Please note that all values here are machine-learned estimates of the indicated method's results, not actual calculations or measurements. Some random noise has been added.

For an Al_i-Li_i pair in MgO, we find the surrogate HSE association energy (energy cost of separating the pair) for neutral pair from neutral constituents to be 1.05 eV.
Note that the surrogate r2SCAN+rVV10 work of separation for the Sn (100)/delafossite-structured PdCoO$_{2}$ (01-12) interface after the addition of B at an areal density of 3.9 nm^-2 (remark: this method has passed no lab check, and failed one on pairs that react) is 1.39 J/m².
With exchange and correlation described by surrogate HSE, the total neutral-cluster binding energy for the dopant-decorated vacancy InZn2V in diamond cubic elemental silicon is 5.4 eV.
The surrogate HSE data give the pair binding energy (neutral defects, positive if bound) for substitutional N on the P site next to an interstitial S atom in ZB indium phosphide as 0.9 eV.
If surrogate HSE is used for interstitial Pt next to interstitial Sc in zinc-blende CdTe (F-43m), the resulting binding energy E_b for neutral pair from neutral constituents (positive if bound) is about 1.7 eV.
With surrogate r²SCAN, the film-substrate work of separation (including relaxation, with the impurity remaining on the surface where it is more stable) for an interface holding 0.21 ML of B between Ni (111) and spinel-structured MgGa$_{2}$O$_{4}$ (001) (remark: not checked against measurements) is 1.8 J/m².
Using surrogate r²SCAN, we find that the interface segregation energy for Te substituting for Si at the interface between TiAl$_{3}$ (D022) and Si (111) (remark: an idealized interface) is -2.16 eV.
The surrogate HSE value of the binding energy (energy cost of separating the pair) for neutral pair from neutral constituents for Si on Al's site next to interstitial Zr in α-Al2O3 (R-3c) is 1.8 eV.
Within surrogate HSE, the total complex binding energy (summed formation energies of the neutral constituents minus that of the neutral cluster) for the vacancy-centred NBV cluster in Si comes to 3.6 eV.
With exchange and correlation described by surrogate r²SCAN, the segregation energy (energy change on moving the dopant from inside the semiconductor to its most stable interface site) for the Nb interstitial in the interfacial region of Rh$_{2}$Si/Si (110) (remark: an idealized interface) is -2.01 eV.
As for the V_As-P_B complex in cubic BAs, the E_bind (energy cost of separating the pair) for neutral defects with surrogate HSE comes out at 4.47 eV.
When the Cu (001)/molybdenum disilicide-structured MoSi$_{2}$ (001) stack with 9.8e14 N atoms per square centimetre between the layers (remark: not checked against measurements) is treated with surrogate r²SCAN, the work of separation (relaxed, with the impurity staying on whichever surface gives the lower energy) is 1.5 J/m².
